# ML estimates for real and hypothetical materials

Q: What does ML-DFT-r2SCAN give for orthorhombic Rh$_{7}$Pt$_{5}$Ga$_{4}$ZnBa$_{2}$ in C222?
A: The opaque-surface solar absorptance α$_{sol}$ is 39.7 %.

Q: What does ML-DFT-r2SCAN give for tetragonal Al$_{20}$Mg$_{3}$Y$_{25}$Sr$_{2}$ in P4/mmm?
A: The opaque-surface solar absorptance α$_{sol}$ is 41.9 %.

Task: estimate the ML-DFT-r2SCAN result for hexagonal Ga$_{3}$Fe$_{10}$Sb$_{4}$ in P6$_{3}$/m.
Answer: opaque-surface solar absorptance α$_{sol}$ 41.9 %

Q: What does ML-DFT-r2SCAN give for MnAl3 in P42/mnm?
A: The opaque-surface solar absorptance α$_{sol}$ is 51.3 %.

Task: estimate the ML-DFT-r2SCAN result for cubic Al$_{16}$Ir$_{7}$Nb$_{6}$ in Fm$\bar{3}$m.
Answer: opaque-surface solar absorptance α$_{sol}$ 46.4 %

Q: What does ML-DFT-r2SCAN give for tetragonal Sn$_{5}$CuCa in P4/mmm?
A: The opaque-surface solar absorptance α$_{sol}$ is 21.7 %.

Task: estimate the ML-DFT-r2SCAN result for YPdAl2 in P4/nmm.
Answer: opaque-surface solar absorptance α$_{sol}$ 38.2 %

Task: estimate the ML-DFT-r2SCAN result for triclinic Ag$_{5}$Zn in P$\bar{1}$.
Answer: opaque-surface solar absorptance α$_{sol}$ 10.0 %

Task: estimate the ML-DFT-r2SCAN result for YZr2In in Pmma.
Answer: opaque-surface solar absorptance α$_{sol}$ 41.0 %

Q: What does ML-r2SCAN+rVV10 give for orthorhombic Ge$_{3}$Te$_{2}$S in Immm?
A: The opaque-surface solar absorptance α$_{sol}$ is 29.3 %.

Q: What does ML-DFT-r2SCAN give for ScZr4TiSi4 in P4/m?
A: The opaque-surface solar absorptance α$_{sol}$ is 48.0 %.

Q: What does ML-DFT-r2SCAN give for hexagonal GaFeTi in P6$_{3}$/mmc?
A: The opaque-surface solar absorptance α$_{sol}$ is 43.4 %.

Q: What does ML-DFT-r2SCAN give for ZnY2Ru5B2 in P4/mbm?
A: The opaque-surface solar absorptance α$_{sol}$ is 40.5 %.

Q: What does ML-DFT-r2SCAN give for hexagonal Pt$_{2}$Na$_{3}$CuLa$_{3}$ in P$\bar{6}$2m?
A: The opaque-surface solar absorptance α$_{sol}$ is 40.8 %.

Task: estimate the ML-DFT-r2SCAN result for orthorhombic RuCa$_{3}$ in Imm2.
Answer: opaque-surface solar absorptance α$_{sol}$ 42.7 %

Q: What does ML-DFT-r2SCAN give for orthorhombic Ir$_{5}$RhCu$_{6}$ in Cmmm?
A: The opaque-surface solar absorptance α$_{sol}$ is 25.5 %.

Q: What does ML-DFT-r2SCAN give for orthorhombic Pd$_{3}$SrGe$_{2}$ in Imma?
A: The opaque-surface solar absorptance α$_{sol}$ is 46.7 %.

Task: estimate the ML-DFT-r2SCAN result for tetragonal Ga$_{4}$LaSi$_{3}$ in P4/mmm.
Answer: opaque-surface solar absorptance α$_{sol}$ 28.8 %

Task: estimate the ML-DFT-r2SCAN result for tetragonal Au$_{3}$PtHf$_{2}$ in P4mm.
Answer: opaque-surface solar absorptance α$_{sol}$ 53.7 %

Task: estimate the ML-DFT-r2SCAN result for Y4NiS3 in Pm-3m.
Answer: opaque-surface solar absorptance α$_{sol}$ 52.8 %

Task: estimate the ML-DFT-r2SCAN result for hexagonal Rh$_{6}$YGe$_{4}$ in P$\bar{6}$m2.
Answer: opaque-surface solar absorptance α$_{sol}$ 44.7 %

Task: estimate the ML-DFT-r2SCAN result for tetragonal Ga$_{8}$RuZr$_{2}$ in P4/mmm.
Answer: opaque-surface solar absorptance α$_{sol}$ 38.3 %

Q: What does ML-DFT-r2SCAN give for tetragonal Ir$_{2}$Mg$_{2}$As in P4/mbm?
A: The opaque-surface solar absorptance α$_{sol}$ is 45.1 %.

Task: estimate the ML-DFT-r2SCAN result for Zr3Al3C in Fd-3m.
Answer: opaque-surface solar absorptance α$_{sol}$ 46.8 %